- amorphous Si92Zr8 oxynitride with 30% N: ML-r2SCAN with HSE06's shift (remark: a learned potential made the glass; this method failed a lab check) estimated E_Tauc 4.33 eV
- InGeCl3 (11-20) in R3c, no. 161, from the bulk band edges: ML-DFT (r2SCAN) ionization energy 6.28 eV
- Fe2HfGe in Fm-3m, no. 225: ML-DFT (r2SCAN) static k value 47.5
- FrNaGdTaO5 in P4/nmm, no. 129, neutral vacant tantalum site, Ta-rich conditions: ML-DFT (r2SCAN) formation enthalpy 14.87 eV
- Ni (001)/HfN (001) interface: ML-r2SCAN+rVV10 (remark: this method failed a lab check) work of separation 3.73 J/m²
- Bi(SO3)F (10-1) in P-1, no. 2, from the bulk band edges: ML-DFT (r2SCAN) ionization energy 6.81 eV
- ZrFeIrGe in F-43m, no. 216: ML-DFT (r2SCAN) (remark: without LO-TO splitting) ω_max(Γ) 233 cm^-1
- Au3YPt4 in P-1, no. 2: ML-DFT (r2SCAN) plasma frequency 4.15 eV
- AgH7C5O2 in R3: ML-DD-r2SCANH estimated bandgap energy 6.44 eV
- amorphous Sb16Ge34S50: an ML model of a learned potential density ρ 3.79 g/cc
- GdAlTeO6 in P-31c, no. 163: ML-DFT (r2SCAN) electron band mass 0.73 mₑ
- Cu4Cd2O in C2/m, no. 12: ML-DFT (r2SCAN) plasma frequency 5.01 eV